Surrogate-model predictions for known or invented materials (not simulated directly).

| Crystal | Theory | Remark | ΦBn [eV] |
|---|---|---|---|
| Ni₂Ge/diamond(110) | ML-r2SCAN with HSE06 band edges | this method failed a lab check | 4.2 |
| LaC₂/GaN(0001̄) | ML-r2SCAN with HSE06 band edges | this method failed a lab check | 0.8 |
| LaH₂/SiGe(110) | ML-r2SCAN with HSE06 band edges | this method failed a lab check | 0.6 |
| NbO/F-terminated diamond(111) | ML-r2SCAN with HSE06 band edges | this method failed a lab check | 0.7 |
| ScNi2Ga on AlGaAs2(001) | ML-r2SCAN with HSE06 band edges | this method failed a lab check | 0.6 |
| ScPd2Ga on Si(001), with segregated H | ML-r2SCAN with HSE06 band edges | this method failed a lab check | 0.3 |
| CuS/GaP(001) | ML-r2SCAN with HSE06 band edges | this method failed a lab check | 1.3 |
| Ni₅Ga₃/AlN(0001) | ML-r2SCAN with HSE06 band edges | this method failed a lab check | 2.6 |
| ScZn₁₂/4H-SiC(0001̄) | ML-r2SCAN with HSE06 band edges | this method failed a lab check | 2.5 |
| Ru2Si on GaAs(001) | ML-r2SCAN with HSE06 band edges | this method failed a lab check | 0.7 |
| Zr₃Si₂/InP(001) | ML-r2SCAN with HSE06 band edges | this method failed a lab check | 0.4 |
| LaZn4 on GaN(000-1) | ML-r2SCAN with HSE06 band edges | this method failed a lab check | 1.2 |
| Ni₂Ge/AlGaN₂(0001̄) | ML-r2SCAN with HSE06 band edges | this method failed a lab check | 2.3 |
| ZrOs on diamond(111) | ML-r2SCAN with HSE06 band edges | this method failed a lab check | 4.2 |
| ScPd/BeTe(001) | ML-r2SCAN with HSE06 band edges | this method failed a lab check | 1.5 |
| YCu₂/In₂AsP(001) | ML-r2SCAN with HSE06 band edges | this method failed a lab check | -0.3 |
| TiNi/Ga₂AsSb(001) | ML-r2SCAN with HSE06 band edges | this method failed a lab check | 0.0 |
| TiSe/SiGe(001) | ML-r2SCAN with HSE06 band edges | this method failed a lab check | 0.8 |
| NiAl on 3C-SiC(001) | ML-r2SCAN with HSE06 band edges | this method failed a lab check | 0.6 |
| ScIn₃/Ge(110) | ML-r2SCAN with HSE06 band edges | this method failed a lab check | 0.4 |
| Rh₂P/6H-SiC(0001) | ML-r2SCAN with HSE06 band edges | this method failed a lab check | 1.1 |
| TiSi/F-terminated diamond(001) | ML-r2SCAN with HSE06 band edges | this method failed a lab check | 0.8 |
| MgB₂/InGaAs₂(001) | ML-r2SCAN with HSE06 band edges | this method failed a lab check | -0.3 |
| HfIr₃/3C-SiC(110) | ML-r2SCAN with HSE06 band edges | this method failed a lab check | 0.7 |
| ScGa/N-terminated diamond(110) | ML-r2SCAN with HSE06 band edges | this method failed a lab check | 2.7 |
| PdSn/Ge(111) | ML-r2SCAN with HSE06 band edges | this method failed a lab check | 0.7 |
| ZrGe on AlN(000-1) | ML-r2SCAN with HSE06 band edges | this method failed a lab check | 2.2 |
| α-FeSi₂/Ge(001) | ML-r2SCAN with HSE06 band edges | this method failed a lab check | 0.7 |
| YZn₁₂/6H-SiC(0001̄) | ML-r2SCAN with HSE06 band edges | this method failed a lab check | 2.4 |
| Cu₂As/AlGaN₂(101̄0) | ML-r2SCAN with HSE06 band edges | this method failed a lab check | 2.0 |
| PtGe₂/BAs(001) | ML-r2SCAN with HSE06 band edges | this method failed a lab check | 1.4 |
| MoRh₃/N-terminated diamond(001) | ML-r2SCAN with HSE06 band edges | this method failed a lab check | 3.2 |